Estimated by a model fitted to DFT

formula; symmetry; system; functional; remark; result
beta-Ga2O3; -; single Al atom replacing Ga and the Mo-on-Ga substitution side by side; ML-predicted HSE06; shallow levels aren't counted; (+3/+2) level measured from the valence band maximum 1.32 eV
monoclinic HfO2; P21/c; Fe on Hf's site next to Si on Hf's site; ML-predicted HSE06; shallow levels aren't counted; transition level above valence band (+3/+2) 0.07 eV
monoclinic ZrO2; P21/c; complex of Mn on the Zr site and a H interstitial; ML-predicted HSE06; shallow levels aren't counted; location of ε(+1/0) above the valence band edge 1.58 eV
wurtzite AlN; -; Zr on Al's site next to interstitial Fe; ML-HSE06; shallow levels aren't counted; (+1/0) level measured from the valence band maximum 4.32 eV
bixbyite In2O3; Ia-3; nearest-neighbour pair of Be occupying one In site and Fe substituting for In; estimated HSE06; shallow levels aren't counted; +1/0 level relative to the VBM 0.92 eV
rock-salt MgO; -; 1NN complex of an extra Cr atom between lattice sites with Al on the Mg sublattice; ML-predicted HSE06; shallow levels aren't counted; (+2/+1) level measured from the valence band maximum 4.47 eV
4H-SiC; -; nearest-neighbour configuration of one Na atom in an interstitial position and the Au-on-C substitution; ML-HSE06; shallow levels aren't counted; +2/+1 charge-state transition energy above the VBM 0.45 eV
α-Al2O3; -; C at a site normally held by O immediately neighbouring Be substituting for Al; estimated HSE06; shallow levels aren't counted; thermodynamic -2/-3 level above the valence band 5.41 eV
zincite (ZnO); -; 1NN complex of a single Ga atom replacing O with one Ag atom in place of a host Zn atom; ML-estimated HSE06; shallow levels aren't counted; energy of the +4/+2 transition above the valence band top 0.4 eV
β-Si3N4; -; Fe_Si substitutional defect directly beside Mg substituting for Si; ML-estimated HSE06; shallow levels aren't counted; 0/-1 level relative to the VBM 0.81 eV
2H-MoS2; P63/mmc; complex of a single Ti atom replacing Mo and Na occupying one Mo site at nearest-neighbour separation; estimated HSE06; shallow levels aren't counted; transition level above valence band (-1/-2) 0.52 eV
alpha-GaN; -; 1NN complex of the Ni-on-Ga substitution with Li occupying one Ga site; ML-predicted HSE06; shallow levels aren't counted; position of the -2/-3 level above the VBM 2.09 eV
zinc-blende GaAs; -; nearest-neighbour configuration of the As monovacancy and one Cr atom in an interstitial position; ML-estimated HSE06; shallow levels aren't counted; +2/+1 level, VBM-referenced 0.09 eV
2H-WSe2; P63/mmc; 1NN complex of N at an interstitial site with substitutional P on the Se site; surrogate HSE06; shallow levels aren't counted; E(+1/0) − E_VBM 0.62 eV
α-quartz SiO2; P3221; extra Li atom between lattice sites paired with substitutional Y on the Si site at nearest-neighbour distance; ML-predicted HSE06; shallow levels aren't counted; location of ε(+2/+1) above the valence band edge 0.17 eV